ML estimates for materials that may not exist:

ML-DFT (r2SCAN) gives K₂TaNb₂SbO₁₁ (Pmmn) a mean electron mass of 0.96 m_e.
ML-DFT (r2SCAN) gives Hf2TiGeCO10 (R3m) a mean electron mass of 7.2 m_e.
ML-DFT (r2SCAN) gives NaBaLaS3 (Cmcm) a mean electron mass of 0.65 m_e.
ML-r2SCAN+rVV10 predicts that C₃₀H₂₄N₆ (P1̄) has a mean electron mass of 3.5 m_e.